LaPdTl in P6_3/mmc
functional: ML-DFT (r2SCAN)
minimum unscreened plasma energy over polarizations: 3.33 eV

BiInSe2 in R-3m
functional: ML-DFT (r2SCAN)
minimum unscreened plasma energy over polarizations: 1.05 eV